Within ML-r2SCAN, the Al₂O₃–Y₃Pt interface, with 4.5 interfacial O atoms per nm² (remark: a learned potential made the glass; this method failed a lab check) is found to have an effective work function of 3.26 eV. TaTc on amorphous Al2O3 was studied in ML-r2SCAN (remark: a learned potential made the glass; this method failed a lab check), where its effective work function equals 4.00 eV. the HfO₂–crystalline YAu interface was studied in ML-r2SCAN (remark: a learned potential made the glass; this method failed a lab check), where its effective work function equals 3.43 eV. crystalline HfOsN2 on amorphous ZrO2 was studied in ML-r2SCAN (remark: a learned potential made the glass; this method failed a lab check), where its effective work function equals 4.24 eV. the HfSiO₄–largely disordered NiTi interface, with 4.5 interfacial O atoms per nm² was studied in ML-r2SCAN (remark: a learned potential made the glass; this method failed a lab check), where its effective work function equals 4.21 eV. Within ML-r2SCAN, the ZrO₂–crystalline Hf₃OsC₄ interface (remark: a learned potential made the glass; this method failed a lab check) is found to have an effective work function of 4.13 eV. the HfO₂–ScTa interface, with 2 interfacial O atoms per nm² was studied in ML-r2SCAN (remark: a learned potential made the glass; this method failed a lab check), where its effective work function equals 3.44 eV. Within ML-r2SCAN, the ZrO₂–Al₃Ta interface, with 2 interfacial O atoms per nm² (remark: a learned potential made the glass; this method failed a lab check) is found to have an effective work function of 3.69 eV. Within ML-r2SCAN, the ZrO₂–crystalline Bi₃Au interface, with 4.5 interfacial O atoms per nm² (remark: a learned potential made the glass; this method failed a lab check) is found to have an effective work function of 4.94 eV. the Al₂O₃–crystalline NbCdC₂ interface was studied in ML-r2SCAN (remark: a learned potential made the glass; this method failed a lab check), where its effective work function equals 3.95 eV. Within ML-r2SCAN, VSi on amorphous HfSiO4 with 7 O/nm² between them (remark: a learned potential made the glass; this method failed a lab check) is found to have an effective work function of 4.75 eV. Zr3Cu on amorphous ZrO2 was studied in ML-r2SCAN (remark: a learned potential made the glass; this method failed a lab check), where its effective work function equals 3.73 eV. the ZrO₂–HfTa interface was studied in ML-r2SCAN (remark: a learned potential made the glass; this method failed a lab check), where its effective work function equals 3.75 eV. Within ML-r2SCAN, the SiO₂–Hf₃Pb interface (remark: a learned potential made the glass; this method failed a lab check) is found to have an effective work function of 4.04 eV. the HfO₂–crystalline NbMo interface, with 7 interfacial O atoms per nm² was studied in ML-r2SCAN (remark: a learned potential made the glass; this method failed a lab check), where its effective work function equals 4.28 eV. Within ML-r2SCAN, the ZrO₂–Au₃Pt interface (remark: a learned potential made the glass; this method failed a lab check) is found to have an effective work function of 4.97 eV. Within ML-r2SCAN, the SiO₂–Lu₃Ti interface (remark: a learned potential made the glass; this method failed a lab check) is found to have an effective work function of 3.30 eV. the HfO₂–BiBe interface was studied in ML-r2SCAN (remark: a learned potential made the glass; this method failed a lab check), where its effective work function equals 3.68 eV. Within ML-r2SCAN, the HfO₂–largely disordered WZn interface (remark: a learned potential made the glass; this method failed a lab check) is found to have an effective work function of 3.90 eV. Within ML-r2SCAN, the ZrO₂–Pb₃Ca interface (remark: a learned potential made the glass; this method failed a lab check) is found to have an effective work function of 3.64 eV. Within ML-r2SCAN, the HfO₂–largely disordered ScZn interface, with 7 interfacial O atoms per nm² (remark: a learned potential made the glass; this method failed a lab check) is found to have an effective work function of 3.57 eV. Within ML-r2SCAN, the HfO₂–crystalline V₃Ti interface, with 4.5 interfacial O atoms per nm² (remark: a learned potential made the glass; this method failed a lab check) is found to have an effective work function of 3.72 eV. Within ML-r2SCAN, the SiO₂–crystalline Zr₃HfC₄ interface (remark: a learned potential made the glass; this method failed a lab check) is found to have an effective work function of 4.26 eV. the ZrO₂–largely disordered CuTi interface was studied in ML-r2SCAN (remark: a learned potential made the glass; this method failed a lab check), where its effective work function equals 3.71 eV.